crystal  symmetry  system  theory  remark  result
Mo2AsS  Imm2  -  ML-DFT-r2SCAN  -  Drude plasma energy ħΩ_p 3.92 eV
Sn₁₆PoS₃₁  R3m, #160  (11-23) surface plane  ML-DFT-r2SCAN  -  ionization energy 5.88 eV
Ca₂Sc₆V₆B₁₈Ru₂₁  Pbam, #55  -  ML-DFT-r2SCAN  -  Drude plasma energy ħΩ_p 2.09 eV
NaCaGeO3(OH)  P21  -  ML-DFT-r2SCAN  -  heat of formation -2.17 eV/atom
Ga₂Ca₄Sr  P2₁/m, #11  -  ML-DFT-r2SCAN  -  heat of formation -0.31 eV/atom
La₃Cu₃GeWC₁₅  Pmm2, #25  -  ML-r2SCAN+rVV10  -  heat of formation -0.12 eV/atom
AcCoC₂O₆  Pnma, #62  -  ML-DFT-HSE06  -  ε_∞ 3.06
ThNi₂(10-10) deposited on YGa₂(10-11)  -  -  ML-r2SCAN+rVV10  this method failed a lab check  work of separation 3.53 J m-2
TiPd₂Sm₂  P4/mbm, #127  -  ML-DFT-r2SCAN  -  bulk resistivity at room temperature 104 μΩ-cm
ULi₇Se₆  Cmce, #64  Li_U defect  ML-DFT-HSE06  further charges may be stable  acceptor ionization energy (0/-) 0.93 eV
LuNd₃  Pm-3m, #221  -  ML-DFT-r2SCAN  -  Drude plasma energy ħΩ_p 3.63 eV
monolayer MoSSe (Se side down) on HfN(100)  -  -  ML-r2SCAN+rVV10  -  unrelaxed work of separation W_sep 1.19 J m-2